Surrogate-model predictions

## Nb5Ge3(101) (I4/mcm) on a HoTl(110) (Pm-3m) substrate
ML-r2SCAN+rVV10 results
work of separation: 2.8 J/m²

## Fm-3m BaO(100) on Pnma YScO3(001)
ML-r2SCAN+rVV10 results
work of separation: 0.9 J/m²

## platinum(110) (Fm-3m) on a V3B2(100) (P4/mbm) substrate
ML-r2SCAN+rVV10 results
work of separation: 6.2 J/m²

## C2/m NbAs2(20-1) on P-3m1 SiTe2(0001)
ML-r2SCAN+rVV10 results
work of separation: 0.6 J/m²

## Co2MnAl(110) (Fm-3m) on a Cr5B3(001) (I4/mcm) substrate
ML-r2SCAN+rVV10 results
work of separation: 5.2 J/m²

## niobium gallium carbide (0001) (P6_3/mmc) on a thallium(0001) (P6_3/mmc) substrate
ML-r2SCAN+rVV10 results
work of separation: 2.4 J/m²

## Ru5Si3(100) (Pbam) on a nickel(100) (Fm-3m) substrate
ML-r2SCAN+rVV10 results
work of separation: 4.5 J/m²

## silver cobalt oxide (0001) (P6_3/mmc) on a SrMg2Sb2(0001) (P-3m1) substrate
ML-r2SCAN+rVV10 results
work of separation: 2 J/m²

## Ca3BiN(110) (Pm-3m) on a gallium arsenide (110) (F-43m) substrate
ML-r2SCAN+rVV10 results
work of separation: 0.8 J/m²

## BaAg5(11-21) (P6/mmm) on a rubidium iodide (110) (Fm-3m) substrate
ML-r2SCAN+rVV10 results
remark: this method failed a lab check: work of separation
work of separation: 0.4 J/m²

## cesium(111) (Im-3m) on a trinickel silicide (111) (Pm-3m) substrate
ML-r2SCAN+rVV10 results
work of separation: 1 J/m²

## lanthanum dihydride (111) (Fm-3m) on a gadolinium orthogallate (110) (Pnma) substrate
ML-r2SCAN+rVV10 results
remark: this method failed a lab check: work of separation
work of separation: 1.4 J/m²

## zinc(0001) (P6_3/mmc) on a zinc pyrovanadate (110) (C2/m) substrate
ML-r2SCAN+rVV10 results
remark: this method failed a lab check: work of separation
work of separation: 0.6 J/m²

## Pt3Si(10-1) (C2/m) on a Zr5Te4(100) (I4/m) substrate
ML-r2SCAN+rVV10 results
work of separation: 1.7 J/m²

## AuZn(110) (Pm-3m) on a bismuth vanadate (010) (Pbcn) substrate
ML-r2SCAN+rVV10 results
remark: this method failed a lab check: work of separation
work of separation: 0.8 J/m²

## zirconium dihydride (101) (I4/mmm) on a Ta6S(100) (C2/c) substrate
ML-r2SCAN+rVV10 results
work of separation: 2.6 J/m²

## BaCu2O2(100) (I4_1/amd) on a molybdenum diselenide (0001) (P6_3/mmc) substrate
ML-r2SCAN+rVV10 results
work of separation: 0.6 J/m²

## Pm-3m HoRh(110) on R-3c Ni3C(11-23)
ML-r2SCAN+rVV10 results
work of separation: 3.7 J/m²

## rhenium(0001) bonded to lanthanum gallate (120)
ML-r2SCAN+rVV10 results
remark: this method failed a lab check: a work of adhesion's change between two substrates
work of separation: 1.7 J/m²

## palladium(001) bonded to vanadium disilicide (11−21)
ML-r2SCAN+rVV10 results
remark: this method has passed no lab check, and failed one on pairs that react
work of separation: 4.3 J/m²

## palladium ditelluride (0001) (P-3m1) on an AuSn4(110) (Ccce) substrate
ML-r2SCAN+rVV10 results
work of separation: 0.6 J/m²

## ScNi2(111) (Fd-3m) on a copper gallium oxide (01-12) (R-3m) substrate
ML-r2SCAN+rVV10 results
remark: this method failed a lab check: work of separation
work of separation: 2.3 J/m²

## Ag2GeS3(110) (Cmc2_1) on a TbNiSb(110) (F-43m) substrate
ML-r2SCAN+rVV10 results
work of separation: 1.6 J/m²

## magnesium(0001) bonded to lithium oxide (110)
ML-r2SCAN+rVV10 results
remark: this method failed a lab check: a work of adhesion's change between two substrates
work of separation: 0.8 J/m²

## magnesium titanate (01-12) (R-3) on a gallium fluoride (01-12) (R-3c) substrate
ML-r2SCAN+rVV10 results
work of separation: 2 J/m²

## TaIr3(111) (Pm-3m) on a disilicon dinitride oxide (100) (Cmc2_1) substrate
ML-r2SCAN+rVV10 results
remark: this method failed a lab check: work of separation
work of separation: 3.2 J/m²

## lutetium monosulfide (100) (Fm-3m) on a germanium monosulfide (100) (Pnma) substrate
ML-r2SCAN+rVV10 results
remark: this method failed a lab check: work of separation
work of separation: 0.9 J/m²

## AuZn(110) (Pm-3m) on a niobium diselenide (0001) (P6_3/mmc) substrate
ML-r2SCAN+rVV10 results
work of separation: 0.8 J/m²

## Ni3Sn4(001) (C2/m) on a BaMg2Sb2(0001) (P-3m1) substrate
ML-r2SCAN+rVV10 results
remark: this method failed a lab check: work of separation
work of separation: 1 J/m²

## phosphorus(010) (Cmce) on a HgCdTe2(001) (P-4m2) [zincblende (100)] substrate
ML-r2SCAN+rVV10 results
work of separation: 0.3 J/m²

## C2/m NbTe2(20-1) on Pm-3m Ca3BiN(100)
ML-r2SCAN+rVV10 results
remark: this method failed a lab check: work of separation
work of separation: 0.9 J/m²

## Ti5Te4(110) (I4/m) on a lanthanum tristannide (110) (Pm-3m) substrate
ML-r2SCAN+rVV10 results
work of separation: 0.8 J/m²